formula; symmetry; case; functional; adsorption energy of CO by HSE06 [eV]
orthorhombic ThVGa2Co21B10; Amm2; (111) facet; an ML model of the study of adsorption in HSE06 (starting from r2SCAN's structures); -2.1